# Estimates from a network trained on simulations for known or invented materials (not calculations)

Calculations on K$_{3}$In$_{2}$RhO$_{6}$ (potassium indium rhodium oxide) [C2/m] with ML-r2SCANh yield a low-frequency dielectric constant of 9.
With ML-HSEsol, we obtain for Cd$_{3}$ZnS$_{4}$ (cadmium zinc sulfide) [P$\bar{4}$3m] a low-frequency dielectric constant of 9.
With ML-DFT (r2SCAN), we obtain for RbNbSe$_{6}$ (rubidium niobium selenide) [Cc] a low-frequency dielectric constant of 11.
Calculations on LiNiPO4 [Pnma] with ML-DFT (r2SCAN) yield a low-frequency dielectric constant of 8.